Surrogate-model predictions

With ML-r2SCAN+rVV10, we obtain for a Mg3Sb2(0001)/Te2O5(100) junction an ideal work of separation (W_sep) of 2.95 J/m².

With ML-r2SCAN+rVV10, we obtain for an As(0001)/V3Si(110) junction an ideal work of separation (W_sep) of 3.78 J/m².

With ML-r2SCAN+rVV10, we obtain for an YPt3(100)/MgSe2(100) junction (remark: this method failed a lab check: work of separation) an ideal work of separation (W_sep) of 1.83 J/m².

With ML-r2SCAN+rVV10, we obtain for a NdZn(111)/Cu3Al(100) junction an ideal work of separation (W_sep) of 2.5 J/m².

Calculations on a TiN(100)/CoGe2(111) junction with ML-r2SCAN+rVV10 yield an ideal work of separation (W_sep) of 1.26 J/m².

With ML-r2SCAN+rVV10, we obtain for a Hf2Ge(211)/NiMnSb(111) junction an ideal work of separation (W_sep) of 3.1 J/m².

With ML-r2SCAN+rVV10, we obtain for an Au(111)/ZrRh3(111) junction an ideal work of separation (W_sep) of 3.37 J/m².

Calculations on a ZrNi3(10-10)/Hf2S(10-10) junction with ML-r2SCAN+rVV10 yield an ideal work of separation (W_sep) of 3.43 J/m².

Calculations on PbF2(110) covered by Pb(111) with ML-r2SCAN+rVV10 (remark: this method failed a lab check: a work of adhesion's change between two substrates) yield a separation work of 0.34 J/m².

Calculations on a PdCoO2(01-15)/BaS3(100) junction with ML-r2SCAN+rVV10 (remark: this method failed a lab check: work of separation) yield an ideal work of separation (W_sep) of 1.5 J/m².

With ML-r2SCAN+rVV10, we obtain for P63/mmc WS2(0001) on F-43m GaP(110) an ideal work of separation (W_sep) of 0.26 J/m².

Calculations on a LaCuOS(102)/MgSe(100) junction with ML-r2SCAN+rVV10 yield an ideal work of separation (W_sep) of 1.08 J/m².